# A fitted model's guesses for materials that may not exist

ML-DFT (r2SCAN) run on trigonal Hf2Al9 (P-3m1, trigonal) finished: unscreened plasma frequency = 4.43 eV
ML-DFT (r2SCAN) run on hexagonal SrNi3Au2 (P6/mmm, hexagonal) finished: unscreened plasma frequency = 3.74 eV
ML-r2SCAN+rVV10 run on orthorhombic HgAsP (I212121, orthorhombic) finished: unscreened plasma frequency = 1.73 eV
ML-r2SCAN+U+rVV10 run on MnBr2Cl (Pnna) finished: unscreened plasma frequency = 1.22 eV